{"compound": "amorphous Al61Ta25Si14 oxide", "method": "ML-HSE", "remark": "a learned potential made the glass", "estimated gap with tail states [eV]": 5.05}
{"compound": "glassy yttrium silicon oxide (Y0.55Si0.45O1.725)", "method": "ML-HSE", "remark": "a learned potential made the glass", "estimated gap with tail states [eV]": 5.62}
{"compound": "glassy Si26.7Al12.6O37.7N23.1", "method": "ML-r²SCAN", "remark": "a learned potential made the glass", "estimated gap with tail states [eV]": 3.64}
{"compound": "glassy yttrium aluminum tantalum silicon oxide (Y0.45Al0.38Ta0.1Si0.07O1.635)", "method": "ML-HSE", "remark": "a learned potential made the glass", "estimated gap with tail states [eV]": 5.26}
{"compound": "glassy Ta16.7Si15.7Sc1.7O46.1N19.8", "method": "ML-HSE", "remark": "a learned potential made the glass", "estimated gap with tail states [eV]": 3.39}
{"compound": "glassy Se-Te-Ge-Si-Ga (21 at.% Te, 14 at.% Ge, 9 at.% Si and 5 at.% Ga, balance Se)", "method": "ML-HSE", "remark": "a learned potential made the glass", "estimated gap without tail states [eV]": 1.92}
{"compound": "glassy S-Ge-Si-As (23 at.% Ge, 13 at.% Si and 11 at.% As, balance S)", "method": "ML-HSE", "remark": "a learned potential made the glass", "estimated gap without tail states [eV]": 2.52}
{"compound": "amorphous Sb oxynitride with 7% N", "method": "ML-HSE", "remark": "a learned potential made the glass", "estimated gap with tail states [eV]": 2.88}
{"compound": "glassy Te-Ga-S-Ge (17 at.% Ga, 16 at.% S and 14 at.% Ge, balance Te)", "method": "ML-HSE", "remark": "a learned potential made the glass", "estimated gap without tail states [eV]": 1.46}
{"compound": "amorphous Si60Sc23Ta17 oxynitride with 35% N", "method": "ML-HSE", "remark": "a learned potential made the glass", "estimated gap with tail states [eV]": 3.81}
{"compound": "glassy lanthanum silicon tantalum oxide (La0.48Si0.26Ta0.26O1.89)", "method": "ML-r²SCAN", "remark": "a learned potential made the glass", "estimated gap with tail states [eV]": 4.20}
{"compound": "glassy Se-Si-Ga (15 at.% Si and 6 at.% Ga, balance Se)", "method": "ML-HSE", "remark": "a learned potential made the glass", "estimated gap without tail states [eV]": 2.31}
{"compound": "glassy Te-Sb-As (36 at.% Sb and 10 at.% As, balance Te)", "method": "ML-HSE", "remark": "a learned potential made the glass", "estimated gap without tail states [eV]": 1.22}
{"compound": "glassy Sc-Si-Al-O (cation ratio Sc:Si:Al = 78:20:2)", "method": "ML-HSE", "remark": "a learned potential made the glass", "estimated gap with tail states [eV]": 5.30}
{"compound": "amorphous Se61Sr39 oxynitride with 28% N", "method": "ML-HSE", "remark": "a learned potential made the glass", "estimated gap with tail states [eV]": 3.53}
{"compound": "glassy silicon aluminum magnesium oxide (Si0.66Al0.3Mg0.04O1.81)", "method": "ML-HSE", "remark": "a learned potential made the glass", "estimated gap with tail states [eV]": 5.85}
{"compound": "amorphous Si58Sc42 oxynitride with 8% N", "method": "ML-r²SCAN", "remark": "a learned potential made the glass", "estimated gap with tail states [eV]": 3.68}
{"compound": "amorphous Si62Sr23Al8Ta7 oxide", "method": "ML-HSE", "remark": "a learned potential made the glass", "estimated gap with tail states [eV]": 5.39}
{"compound": "amorphous Si70Sr30 oxynitride with 23% N", "method": "ML-r²SCAN", "remark": "a learned potential made the glass", "estimated gap with tail states [eV]": 3.47}
{"compound": "glassy Te-As-Si-Sb (22 at.% As, 21 at.% Si and 18 at.% Sb, balance Te)", "method": "ML-HSE", "remark": "a learned potential made the glass", "estimated gap without tail states [eV]": 1.47}
{"compound": "glassy S-Si-Ga (41 at.% Si and 12 at.% Ga, balance S)", "method": "ML-r²SCAN+D3", "remark": "a learned potential made the glass", "estimated gap without tail states [eV]": 1.94}
{"compound": "amorphous Se92Al8 oxynitride with 23% N", "method": "ML-r²SCAN", "remark": "a learned potential made the glass", "estimated gap with tail states [eV]": 2.39}
{"compound": "glassy aluminum tantalum silicon oxide (Al0.64Ta0.25Si0.11O1.805)", "method": "ML-r²SCAN", "remark": "a learned potential made the glass", "estimated gap with tail states [eV]": 3.90}
{"compound": "amorphous La60Si24Al16 oxide", "method": "ML-HSE", "remark": "a learned potential made the glass", "estimated gap with tail states [eV]": 5.38}
{"compound": "glassy As-Te (45 at.% Te, balance As)", "method": "ML-HSE", "remark": "a learned potential made the glass", "estimated gap without tail states [eV]": 1.36}
{"compound": "amorphous Si66Mg17Sc17 oxide", "method": "ML-r²SCAN", "remark": "a learned potential made the glass", "estimated gap with tail states [eV]": 4.35}
{"compound": "glassy Se-As-S-Ge (31 at.% As, 11 at.% S and 3 at.% Ge, balance Se)", "method": "ML-r²SCAN+D3", "remark": "a learned potential made the glass", "estimated gap without tail states [eV]": 1.75}
{"compound": "glassy silicon lanthanum oxide (Si0.58La0.42O1.79)", "method": "ML-r²SCAN", "remark": "a learned potential made the glass", "estimated gap with tail states [eV]": 4.57}
{"compound": "amorphous Ga28Ge11Si6Se55", "method": "ML-HSE", "remark": "a learned potential made the glass", "estimated gap without tail states [eV]": 2.40}
{"compound": "glassy Si26.6Al5.5Y4.8O51.7N11.3", "method": "ML-r²SCAN", "remark": "a learned potential made the glass", "estimated gap with tail states [eV]": 3.84}
{"compound": "glassy Si26Mg11.7O59.1N3.1", "method": "ML-r²SCAN", "remark": "a learned potential made the glass", "estimated gap with tail states [eV]": 3.93}
{"compound": "amorphous Ge25As4Se71", "method": "ML-r²SCAN+D3", "remark": "a learned potential made the glass", "estimated gap without tail states [eV]": 1.78}